ML estimates (not calculations):

With ML-r2SCAN with HSE06 band edges, we obtain for the oxygen vacancy (V_O) in hexagonal SrZn(BiO3)F in No. 174 (in the growth that favours it most) (remark: further charges may be stable) a formation energy for EF in the middle of the band gap of 1.08 eV.
Calculations on rhombohedral InCrTaO7 (indium chromium tantalum oxide) in No. 146 with ML-r2SCAN+rVV10 yield a ΔEf of -2.21 eV atom⁻¹.
Calculations on migration of the nitrogen vacancy in tetragonal RaSiN2 in No. 122 (ion charge: -3, path: the easiest) with ML-HSE06 on a learned potential's paths yield an E_mig of 1.50 eV.
Calculations on monoclinic Mg8Mn2Co2NiO13 in No. 5 with ML-r2SCAN+U yield an electron band mass of 13.7 m_e.